germanium diiodide (GeI2) (P-3m1), (0001) facet
functional: ML-r²SCAN+rVV10
surface energy γ: 0.12 J/m²